Estimates for ideal, clean interfaces

| compound | functional | remark | interfacial work of separation [J/m^2] |
|---|---|---|---|
| P63/mmc Ru(10-10) on P6/mmm CoSn(10-10) | ML-predicted r2SCAN+rVV10 | - | 4.8 |
| P6/mmm ScB2(10-11) on P4/nmm TaMoN(001) | ML-predicted r2SCAN+rVV10 | - | 2.2 |
| Im-3m Nb(100) on I4/mcm Zr2Ni(101) | ML-predicted r2SCAN+rVV10 | - | 3.9 |
| copper gallium sulfide (101) covered by barium orthovanadate (01-12) | ML-predicted r2SCAN+rVV10 | - | 0.9 |
| strontium telluride (100) covered by cadmium bromide (0001) [4H polytype] | ML-predicted r2SCAN+rVV10 | - | 0.2 |
| strontium fluoride (110) covered by copper (111) | ML-predicted r2SCAN+rVV10 | this method failed a lab check: work of separation | 0.4 |
| FeAl$_3$Si$_2$ (001) covered by cubic lanthanum (100) | ML-predicted r2SCAN+rVV10 | - | 3 |
| monoclinic molybdenum dioxide (100) covered by titanium trialuminide (101) | ML-predicted r2SCAN+rVV10 | - | 2.7 |
| bismuth oxide (010) covered by aluminum phosphide (110) | ML-predicted r2SCAN+rVV10 | - | 0.8 |
| lanthanum yttrium oxide (110) covered by palladium (110) | ML-predicted r2SCAN+rVV10 | this method failed a lab check: work of separation | 1.6 |
| ZrMo$_2$ (111) covered by titanium diantimonide (112) | ML-predicted r2SCAN+rVV10 | - | 3.9 |
| silica (101) [P4$_1$2$_1$2] covered by dysprosium dihydride (111) | ML-predicted r2SCAN+rVV10 | this method failed a lab check: work of separation | 2.4 |